Estimates for ideal, clean interfaces

* ScAuSn(110) [F-43m] on YScO<sub>3</sub>(001) [Pnma]: ML-estimated r2SCAN+rVV10 work of separation per unit area 1.66 J/m2
* TiAl<sub>3</sub>(112) [I4/mmm] on CaWO<sub>4</sub>(001) [I4<sub>1</sub>/a]: ML-estimated r2SCAN+rVV10 (remark: this method failed a lab check: work of separation) work of separation per unit area 1.26 J/m2